Calculated results with some random noise added

1. o-HfO2 in Pca2_1, No. 29, Si substitutional on Hf neighboring a Ta substitutional on Hf: approximate HSE06 binding energy (positive if they attract) (Si_Hf(0) + Ta_Hf(+1) → Si_Hf–Ta_Hf(+1)) 0.32 eV